Sc6As2SeS3 (space group C2/m)
functional: ML-r2SCAN+rVV10
Drude plasma energy ħΩ_p: 4.0 eV

Tl2OF4 (space group R-3m)
functional: ML-r2SCAN+rVV10
E_form: -1.8 eV atom⁻¹

amorphous B39Cu35Bi26 oxide
functional: ML-r2SCAN with HSE06's shift
remark: a learned potential made the glass; this method failed a lab check
estimated Tauc gap: 3.7 eV

CuPd(110)/orthorhombic perovskite-type YAlO3(010)
functional: ML-r2SCAN+rVV10
remark: this method failed a lab check
interface separation energy: 1.9 J/m2

CuGa2PS2 (space group I-4m2), Ga-site Si (SiGa)
functional: ML-DD-RSH-CAM
remark: further charges may be stable
charge-state transition level (0/+) referenced to the VBM: 1.9 eV

Sr3CoTa2O9 (space group P63/mmc)
functional: ML-r2SCAN+U
effective mass of electrons: 2.2 m0

CdAl2S4(100) surface (space group I-4)
functional: ML-r2SCAN
ionisation energy: 6.7 eV

Cd3CoSe4 (space group I-42m)
functional: ML-r2SCAN
bulk elastic modulus: 55 GPa

NaTaO3–Ba0.5Ca0.5Sn0.75Ti0.25O3 heterointerface, coherently strained to (001)-oriented LaGaO3
functional: an ML model of a dielectric-dependent hybrid+SOC
remark: this method failed a lab check
valence band discontinuity ΔE_v (positive if higher in NaTaO3): 0.1 eV

InSn3Se6 (space group P21/m)
functional: ML-r2SCAN+rVV10
E_form: -0.4 eV atom⁻¹

non-crystalline Se-Ge-Ga (19 at.% Ge and 6 at.% Ga, balance Se)
functional: ML-r2SCAN+D3
remark: a learned potential made the glass
estimated band gap excluding tail states: 1.7 eV

Sr2RuCoN2(001) surface (space group P42/mnm)
functional: ML-PBEsol
work function φ: 1.8 eV